## TiB on Si(111)
ML-r2SCAN with HSE06 band edges results
remark: this method failed a lab check
electron barrier: 0.39 eV